Within ML-r²SCAN, amorphous SiO2/HfO2 with a mixed-oxide dipole layer (75% Nb, 25% Ac) (remark: a learned potential made the glass; this method failed a lab check; the HfO2 is largely crystalline) is found to have a Vth change of -0.29 V.

amorphous SiO2/HfO2 with a mixed-oxide dipole layer (75% Yb, 25% Al) was studied in ML-r²SCAN (remark: a learned potential made the glass; this method failed a lab check; the HfO2 is largely crystalline), where its Vth change equals -0.19 V.

Within ML-r²SCAN, amorphous SiO2/HfO2 with a mixed-oxide dipole layer (75% Ba, 25% Ho) (remark: a learned potential made the glass; this method failed a lab check; the HfO2 is largely crystalline) is found to have a Vth change of -1.15 V.

amorphous SiO2/HfO2 with a mixed-oxide dipole layer (75% Ba, 25% Ta) was studied in ML-r²SCAN (remark: a learned potential made the glass; this method failed a lab check; the HfO2 is largely crystalline), where its Vth change equals -1.12 V.

amorphous SiO2/HfO2 with a mixed-oxide dipole layer (75% Eu, 25% Nb) was studied in ML-r²SCAN (remark: a learned potential made the glass; this method failed a lab check; the HfO2 is largely crystalline), where its Vth change equals -0.31 V.

amorphous SiO2/HfO2 with an oxide layer of 50% B and 50% Sc was studied in ML-r²SCAN (remark: a learned potential made the glass; this method failed a lab check; the HfO2 is largely crystalline), where its Vth change equals -0.17 V.

Within ML-r²SCAN, amorphous SiO2/HfO2 with a mixed-oxide dipole layer (75% Na, 25% Po) (remark: a learned potential made the glass; this method failed a lab check; the HfO2 is largely crystalline) is found to have a Vth change of -1.49 V.

Within ML-r²SCAN, amorphous SiO2/HfO2 with a mixed-oxide dipole layer (75% Al, 25% Nd) (remark: a learned potential made the glass; this method failed a lab check; the HfO2 is largely crystalline) is found to have a Vth change of -0.12 V.

amorphous SiO2/HfO2 with an oxide layer of 75% Ti and 25% Sc was studied in ML-r²SCAN (remark: a learned potential made the glass; this method failed a lab check; the HfO2 is largely crystalline), where its Vth change equals -0.07 V.

amorphous SiO2/HfO2 with a mixed-oxide dipole layer (50% Tm, 50% W) was studied in ML-r²SCAN (remark: a learned potential made the glass; this method failed a lab check; the HfO2 is largely crystalline), where its Vth change equals -0.12 V.

Within ML-r²SCAN, an amorphous SiO2/HfO2 gate stack with 10.9×10¹⁴ cations/cm² in its 50% B–50% Ca oxide dipole layer (remark: a learned potential made the glass; this method failed a lab check; the HfO2 is largely crystalline) is found to have a Vth change of -0.60 V.

Within ML-r²SCAN, amorphous SiO2/HfO2 with a mixed-oxide dipole layer (75% Ca, 25% Tl) (remark: a learned potential made the glass; this method failed a lab check; the HfO2 is largely crystalline) is found to have a Vth change of -0.97 V.

amorphous SiO2/HfO2 with an oxide layer of 50% Tc and 50% Yb was studied in ML-r²SCAN (remark: a learned potential made the glass; this method failed a lab check; the HfO2 is largely crystalline), where its Vth change equals -0.17 V.

Within ML-r²SCAN, amorphous SiO2/HfO2 with a mixed-oxide dipole layer (50% Y, 50% Zr) (remark: a learned potential made the glass; this method failed a lab check; the HfO2 is largely crystalline) is found to have a Vth change of -0.23 V.

amorphous SiO2/HfO2 with a mixed-oxide dipole layer (75% B, 25% Dy) was studied in ML-r²SCAN (remark: a learned potential made the glass; this method failed a lab check; the HfO2 is largely crystalline), where its Vth change equals -0.23 V.

Within ML-r²SCAN, amorphous SiO2/HfO2 with an oxide layer of 75% Ti and 25% Rb (remark: a learned potential made the glass; this method failed a lab check; the HfO2 is largely crystalline) is found to have a Vth change of -0.69 V.

amorphous SiO2/HfO2 with a mixed-oxide dipole layer (75% Sc, 25% Nb) was studied in ML-r²SCAN (remark: a learned potential made the glass; this method failed a lab check; the HfO2 is largely crystalline), where its Vth change equals -0.10 V.

Within ML-r²SCAN, an amorphous SiO2/HfO2 gate stack with 3.6×10¹⁴ cations/cm² in its 50% Dy–50% Ra oxide dipole layer (remark: a learned potential made the glass; this method failed a lab check; the HfO2 is largely crystalline) is found to have a Vth change of -0.77 V.

Within ML-r²SCAN, amorphous SiO2/HfO2 with an oxide layer of P, at 3.6×10¹⁴ cations/cm² (remark: a learned potential made the glass; this method failed a lab check; the HfO2 is largely crystalline) is found to have a Vth change of -0.48 V.

amorphous SiO2/HfO2 with an oxide layer of 75% Cs and 25% Rb was studied in ML-r²SCAN (remark: a learned potential made the glass; this method failed a lab check; the HfO2 is largely crystalline), where its Vth change equals -2.19 V.

Within ML-r²SCAN, amorphous SiO2/HfO2 with a mixed-oxide dipole layer (50% Mo, 50% Ge) (remark: a learned potential made the glass; this method failed a lab check; the HfO2 is largely crystalline) is found to have a Vth change of -0.18 V.

Within ML-r²SCAN, amorphous SiO2/HfO2 with an oxide layer of 75% Ag and 25% Nd (remark: a learned potential made the glass; this method failed a lab check; the HfO2 is largely crystalline) is found to have a Vth change of -0.89 V.

amorphous SiO2/HfO2 with a mixed-oxide dipole layer (75% B, 25% W) was studied in ML-r²SCAN (remark: a learned potential made the glass; this method failed a lab check; the HfO2 is largely crystalline), where its Vth change equals -0.20 V.

Within ML-r²SCAN, amorphous SiO2/HfO2 with an oxide layer of 50% Ac and 50% Nb (remark: a learned potential made the glass; this method failed a lab check; the HfO2 is largely crystalline) is found to have a Vth change of -0.39 V.

amorphous SiO2/HfO2 with an oxide layer of Th, at 3.6×10¹⁴ cations/cm² was studied in ML-r²SCAN (remark: a learned potential made the glass; this method failed a lab check; the HfO2 is largely crystalline), where its Vth change equals -0.41 V.

Within ML-r²SCAN, amorphous SiO2/HfO2 with a mixed-oxide dipole layer (50% Al, 50% Sc) (remark: a learned potential made the glass; this method failed a lab check; the HfO2 is largely crystalline) is found to have a Vth change of -0.02 V.

Within ML-r²SCAN, amorphous SiO2/HfO2 with an oxide layer of 50% Be and 50% V, at 3.6×10¹⁴ cations/cm² (remark: a learned potential made the glass; this method failed a lab check; the HfO2 is largely crystalline) is found to have a Vth change of -0.01 V.

Within ML-r²SCAN, a-SiO2/MoO_x/a-HfO2 (remark: a learned potential made the glass; this method failed a lab check; the HfO2 is largely crystalline) is found to have a Vth change of -0.25 V.

Within ML-r²SCAN, amorphous SiO2/HfO2 with an oxide layer of 75% La and 25% Pa (remark: a learned potential made the glass; this method failed a lab check; the HfO2 is largely crystalline) is found to have a Vth change of -0.47 V.

amorphous SiO2/HfO2 with an oxide layer of 75% Na and 25% Ga was studied in ML-r²SCAN (remark: a learned potential made the glass; this method failed a lab check; the HfO2 is largely crystalline), where its Vth change equals -1.21 V.

amorphous SiO2/HfO2 with a mixed-oxide dipole layer (50% Ta, 50% Te) was studied in ML-r²SCAN (remark: a learned potential made the glass; this method failed a lab check; the HfO2 is largely crystalline), where its Vth change equals -0.67 V.

Within ML-r²SCAN, an amorphous SiO2/HfO2 gate stack with 10.9×10¹⁴ cations/cm² in its 50% V–50% Sr oxide dipole layer (remark: a learned potential made the glass; this method failed a lab check; the HfO2 is largely crystalline) is found to have a Vth change of -0.64 V.